Learned estimates of DFT results for real and hypothetical materials (not calculations).

Formula  Symmetry  System  Method  Remark  Result
LaZr2Sc11Cu8Pt2  P3m1  La and Sc on each other's sites, charge: 0  ML-r2SCAN meta-GGA  -  total energy change on exchanging the positions of two nearby atoms 0.07 eV
Au3Ru on a-HfSiO4, interfacial oxygen 2 nm⁻²  -  -  ML-r2SCAN meta-GGA  a learned potential made the glass  work of separation W_sep without relaxation 1.02 J/m^2
amorphous Ta43Si27Y27Mg3 oxynitride with 15% N  -  -  ML-r2SCAN+rVV10  a learned potential made the glass  density 6.10 g/cm³
MgZnTe2  R3m  Mg migration by the interstitial mechanism, charge: 2, path: the easiest  ML-HSE06 on a learned potential's paths  -  migration energy barrier 0.58 eV
amorphous Sb38Te62  -  -  ML-r2SCAN with HSE06's shift  a learned potential made the glass; this method failed a lab check  estimated optical band gap (Tauc) 0.64 eV
InAgTeSe  C2/c, No. 15  -  ML-r2SCAN meta-GGA  without LO-TO splitting  top zone-centre optical mode 196 cm⁻¹
CaBi2O4  C2/m, No. 12  -  ML-r2SCAN meta-GGA  -  hole effective mass 2.18 m_e
Ga3Rh4Y  R-3m, No. 166  -  ML-r2SCAN meta-GGA  -  bulk elastic modulus 170 GPa
HfN in contact with Cd2SeTe(110)  -  -  ML-r2SCAN meta-GGA  -  interfacial energy σ 0.94 J/m^2
TlV4Se6S2  Cm  -  ML-r2SCAN meta-GGA  -  bulk elastic modulus 29.2 GPa
Hf6InP3  P21/m, No. 11  -  ML-r2SCAN meta-GGA  -  shear modulus 62 GPa
rhombohedral InF3(01-12)/orthorhombic MgGeN2(010) stack  -  -  ML-r2SCAN+rVV10  this method failed a lab check  work per unit area to separate the interface into two free surfaces 1.93 J/m^2
Co(0001) on MgSiN2(010) (β-NaFeO2 structure)  -  -  ML-r2SCAN+rVV10  this method failed a lab check  reversible work per unit area to separate the interface into two free surfaces 2.07 J/m^2
ScSi on O-terminated diamond(110)  -  -  ML-r2SCAN meta-GGA  -  interfacial energy σ -4.09 J/m^2
CdZnY2Gd2O10  C2/c, No. 15  substitutional Al impurity at the Zn site, in the growth environment that most promotes this defect  ML-r2SCAN with HSE06 band edges  further charges may be stable  defect formation enthalpy with the Fermi energy at midgap 0.37 eV
Cu75Li25 metallic glass  -  -  ML-r2SCAN meta-GGA  a learned potential made the glass; the modulus is about 15% above a fully relaxed glass's  Young modulus 70 GPa
CaSnO3/Y0.5Bi0.5ScO3 on Ba0.5Sr0.5TiO3(001)  -  -  an ML model of a dielectric-dependent hybrid + spin-orbit coupling  this method failed a lab check  conduction band discontinuity ΔE_c (positive if higher in Y0.5Bi0.5ScO3) 1.04 eV
monoclinic Ta2Se3(10-1)/α-BiTaO4(010) stack  -  -  ML-r2SCAN+rVV10  this method failed a lab check  work per unit area to separate the interface into two free surfaces 0.32 J/m^2
GaBi7Ag8K8Cl40  P-1, No. 2  (112) surface  ML-r2SCAN meta-GGA  -  IP 6.35 eV
AlAg3As2  P21, No. 4  -  ML-r2SCAN+rVV10  -  formation energy -0.10 eV atom⁻¹
NbGaHf2  P-3m1, No. 164  -  ML-r2SCAN meta-GGA  -  estimated energy band gap 0.00 eV
a-Y2O3-SiO2-Ta2O5 (molar ratio 66.4:23:10.6)  -  -  ML-r2SCAN+rVV10  a learned potential made the glass  energy of formation -3.67 eV atom⁻¹
interface of InGaAs (In content 18.75%) with AlGaAs (Al content 93.75%) on GaAs(110)  -  -  ML-HSE06 + spin-orbit coupling  this method failed a lab check  valence band discontinuity ΔE_v (positive if higher in In0.1875Ga0.8125As) 0.64 eV
Y(0001)/Hf-terminated SrHfO3(010)  -  -  ML-r2SCAN+rVV10 with HSE06 band edges  -  electron Schottky barrier 1.03 eV
a-Nb2O5-ZrO2-Al2O3-SiO2 (molar ratio 36.2:36.9:17.7:9.2)  -  -  ML-r2SCAN+rVV10  a learned potential made the glass  energy of formation -3.10 eV atom⁻¹
Ag3SiS3  P-31m  -  ML-r2SCAN meta-GGA  -  r2SCAN electronic dielectric constant 7.29
YRh2 in contact with GaN(10-10)  -  -  ML-r2SCAN meta-GGA  -  interfacial energy σ 0.92 J/m^2
Pt4Rh2Sb  C2/m, No. 12  -  ML-r2SCAN meta-GGA  -  estimated energy band gap 0.00 eV
MgY8S4  I4/m, No. 87  (001) surface  ML-RPBE  -  E_ads(H) from RPBE -0.87 eV
Y3Mo on a-HfO2  -  -  ML-r2SCAN meta-GGA  a learned potential made the glass; this method failed a lab check  effective work function (EWF) 3.28 eV
CdGa3Sb5  P1  -  ML-r2SCAN+rVV10  -  estimated energy band gap 0.32 eV
Li2Si  Pnma, No. 62  (001) surface  ML-r2SCAN meta-GGA  -  E_vac − E_F 3.05 eV